amorphous Hf69Al31 oxide by ML-r2SCAN with HSE06's shift (remark: a learned potential made the glass; this method failed a lab check) -> predicted Tauc gap 5.6 eV